- Ta3I7 (110) on top of BaAgSb (10-10): ML-r2SCAN+rVV10 (remark: this method failed a lab check) work per unit area to separate the interface into two free surfaces 0.30 J/m²
- Pnma Cs2S(001) on P-4m2 Ga2AsP(100) [zincblende (110)]: ML-r2SCAN+rVV10 (remark: this method failed a lab check) work per unit area to separate the interface into two free surfaces 0.56 J/m²
- Zr2ZnS3 (Pmn2_1): ML-r2SCAN+rVV10 estimated energy band gap 0.00 eV
- Ga5Sn5Bi2Rh12 (I4mm): ML-r2SCAN estimated energy band gap 0.00 eV
- CaRhPt (Imma), Rh/Pt site exchange, charge: 0: ML-r2SCAN ΔE for site exchange of a nearby atom pair 0.53 eV
- Cs2Hg3S4 (Ibam): ML-r2SCAN+rVV10 hole effective mass m_p* 2.49 m0
- Ba16Al3Au (P2/m), (100) surface: ML-r2SCAN workfunction 2.30 eV
- FeRh2Cd (Fm-3m): ML-r2SCAN unscreened plasma frequency 5.00 eV
- interface between Ni (001) and PbWO4 (101) (scheelite type): ML-r2SCAN+rVV10 with HSE06 band edges electron barrier height 1.86 eV
- Ba3Zr2S7 (C2), at 300 K: ML-r2SCAN+rVV10 lattice thermal conductivity without isotope scattering 0.94 W/mK
- RaAt2 (Fm-3m): ML-r2SCAN bulk modulus B_0 16.9 GPa
- AsTeO4 (Cc): ML-r2SCAN hole effective mass m_p* 2.47 m0
- Ti3AlC2 (0001) on top of BP (111)B, coincidence cell 2: ML-r2SCAN+rVV10 (remark: this method failed a lab check) work per unit area to separate the interface into two free surfaces 4.42 J/m²
- Ti2Co2O7 (Fd-3m), O diffusing interstitially, path: the easiest: ML-r2SCAN+U on a learned potential's paths migration energy 1.07 eV
- RbDyO2 (R-3m), H at an interstitial site, in the growth limit that most favours this defect: ML-r2SCAN with HSE06 band edges (remark: further charges may be stable) defect formation energy at mid-gap 1.18 eV
- Sc9Ta3Pt2Au6N4 (P2): ML-HSE06 estimated energy band gap 0.00 eV
- Ba18SrAs4Se12S (Pnnm): ML-HSEsol ε_s 15.7
- ZrAu2Mn (Pnma), (111) surface: ML-r2SCAN workfunction 4.09 eV
- stannite Cu2CdGeTe4, substitutional Cl on the Te site: ML-HSE06 (remark: further charges may be stable) acceptor level (-/0) above E_v 0.56 eV
- Cu2GaAlO4 (P-3m1), substitutional Co on the Cu site: ML-r2SCAN with HSE06 band edges (remark: further charges may be stable) donor level (0/+) above E_v 1.05 eV
- Ca5Zn2Bi (I4/mcm): ML-r2SCAN bulk modulus B_0 31.1 GPa
- interface between La (001) and SrF2 (111) (fluorite type): ML-r2SCAN+rVV10 with HSE06 band edges electron barrier height 1.57 eV
- amorphous Zn46Sn30Si24 oxide: ML-r2SCAN+rVV10 (remark: a learned potential made the glass) formation energy relative to the pure elements -2.01 eV/atom
- Rb3Sr2NbO6 (C2/m), (100) facet: ML-r2SCAN+rVV10 surface energy per unit area 0.59 J/m²